Estimates, from a fitted model

Each compound, then its ML-estimated Debye temperature [kelvins]
NdSrB4 | 563
InSiPd5 | 306
LaNi2As1.85Ge0.15 | 320
Pb2MnTe0.97W0.03O6 | 298
Ce3O0.03S3.97 | 278
Si4Pd | 463
Li2ZrAs | 387
Nb3Sb7 | 325